Machine-learning estimates for materials that may not exist (not calculations):

We ran ML-r²SCAN on YPd5Ga (P4/mmm) and found that its plasma frequency is 4.5 eV.

We ran an ML model of a dielectric-dependent hybrid + spin-orbit coupling on the Ba<sub>0.5</sub>Sr<sub>0.5</sub>ZrO<sub>3</sub>/CaZrO<sub>3</sub> interface grown on Ba<sub>0.5</sub>Sr<sub>0.5</sub>ZrO<sub>3</sub>(001) (remark: this method failed a lab check) and found that its electron barrier from the first layer into the second is 0.4 eV.

When Ag in dilute solid solution in fcc Ni is calculated with ML-r²SCAN, the heat of solution from its element is 1.3 eV.

We ran ML-r²SCAN on melt-quenched amorphous Si<sub>18.8</sub>Y<sub>17.4</sub>O<sub>63.8</sub> (remark: a learned potential made the glass) and found that its estimated gap with tail states is 4.6 eV.

We ran ML-r²SCAN on Sr2ZnGa3 (P21/m) and found that its formation energy is -0.5 eV per atom.

We ran ML-r²SCAN on the (111) surface plane of Na<sub>6</sub>ZnCl<sub>8</sub> (Fm-3m) and found that its ionization potential is 6.8 eV.

When V<sub>O</sub>[0] in Cs<sub>8</sub>Fe<sub>8</sub>SnSi<sub>15</sub>O<sub>48</sub> (P1) (μ_O at the O-rich limit) is calculated with ML-r²SCAN+U, the formation energy is 2.6 eV.

When Ba4Re3Sn2Ge4Pd2 (Cmmm) is calculated with ML-GGA-PBEsol, the bulk modulus is 60 GPa.

We ran ML-r²SCAN on CaPtAl<sub>2</sub> (Cmcm) and found that its plasma frequency is 4.7 eV.

We ran ML-r²SCAN, quasi-harmonic to first order on HfNF (P2<sub>1</sub>/c) and found that its mean linear thermal expansion at 300 K by r2SCAN is 8 10⁻⁶/K.

When CaPd/a-ZrO<sub>2</sub> is calculated with ML-r²SCAN (remark: a learned potential made the glass), the unrelaxed work of separation is 2.5 J/m².

We ran ML-r²SCAN on GaCoSnRu (I4/mmm) and found that its formation energy is -0.1 eV per atom.

When F-43m GaAs(110) on Pa-3 SrN2O6(110) is calculated with ML-r²SCAN+rVV10 (remark: this method failed a lab check), the work of separation is 0.3 J/m².

When a Fd-3m LiGa(110)/Fm-3m Ag<sub>2</sub>Te(111) stack is calculated with ML-r²SCAN+rVV10 (remark: this method failed a lab check), the work of separation is 1.2 J/m².

When C<sub>8</sub>H<sub>5</sub>NOS<sub>2</sub> (P1) is calculated with ML-r²SCAN+rVV10, the formation energy is 0.0 eV per atom.

When melt-quenched amorphous B<sub>20.6</sub>Zn<sub>14.8</sub>Mg<sub>9.4</sub>O<sub>55.2</sub> is calculated with ML-r²SCAN+rVV10 (remark: a learned potential made the glass), the density is 3.5 g/cm³.

When the (110) surface plane of Mn<sub>8</sub>Ge (I4/mmm) is calculated with ML-r²SCAN, the work function is 4.3 eV.

We ran ML-r²SCAN+rVV10 with HSE06 band edges on Te<sub>i</sub> in MgTe (P3<sub>2</sub>21) (in the growth regime where the defect forms most readily) (remark: further charges may be stable) and found that its formation energy with Fermi level in mid gap is 1.4 eV.

We ran an ML model of the study of a defect (r²SCAN, against HSE06's band edges) on H<sub>i</sub> in GeSi<sub>7</sub>O<sub>16</sub> (P3<sub>1</sub>21) (remark: further charges may be stable) and found that its defect's formation energy in mid-gap, under the growth that favours it is 1.4 eV.

When C<sub>6</sub>H<sub>4</sub>BCl<sub>3</sub>O<sub>2</sub>Se (C2/m) is calculated with ML-r²SCAN+rVV10, the hole mass is 3 m_e.

When Cu3Au(111) on LaGaO3(120) (orthorhombic perovskite structure) is calculated with ML-r²SCAN+rVV10 with HSE06 band edges, the electron barrier is 2.6 eV.

We ran ML-r²SCAN+rVV10 on a neutral As vacancy in La4SiAs2Se (P2/m) (As-rich) and found that its formation energy is 3.6 eV.

When the (110) surface plane of PbLu<sub>2</sub>Se<sub>4</sub> (P2/m) is calculated with an ML model of the study of adsorption in HSE06 (starting from r²SCAN+rVV10's structures), the adsorption energy of S by HSE06 is 0.2 eV.

When Ni<sub>Ca</sub> in CaSi(BO<sub>3</sub>)<sub>2</sub> (R-3) is calculated with ML-HSE (remark: further charges may be stable), the transition level above valence band (0/-1) is 5.5 eV.

We ran ML-r²SCAN on PbCuSF (P4/nmm) and found that its electronic permittivity by r2SCAN is 7.9.

When a P6<sub>3</sub>/mmc GaS(0001)/P-3m1 CaZn<sub>2</sub>As<sub>2</sub>(10-11) stack is calculated with ML-r²SCAN+rVV10 (remark: this method failed a lab check), the work of separation is 0.3 J/m².

When Hf6Zr4SrO21 (P-1) is calculated with ML-HSE, the estimated band gap is 5.7 eV.

We ran ML-r²SCAN on a-NiFeNbP (atomic ratio Ni:Fe:Nb:P = 47:15:7:31) (remark: a learned potential made the glass; the modulus is about 15% above a fully relaxed glass's) and found that its Young's modulus is 136 GPa.

When melt-quenched amorphous Si–Mg–O–N (30.3 at.% Si, 8.5 at.% Mg, 45.3 at.% O and 15.9 at.% N) is calculated with ML-r²SCAN (remark: a learned potential made the glass), the static dielectric constant is 6.5.

When Y<sub>4</sub>MgRu<sub>2</sub>Cu (R-3m) is calculated with ML-r²SCAN, the plasma frequency is 3.9 eV.

When RbCa(CO<sub>3</sub>)F (Pma2) is calculated with ML-HSE, the estimated band gap is 6.4 eV.

When melt-quenched amorphous Sb<sub>7</sub>S<sub>3</sub> is calculated with ML-r²SCAN+rVV10 (remark: a learned potential made the glass), the density is 5.3 g/cm³.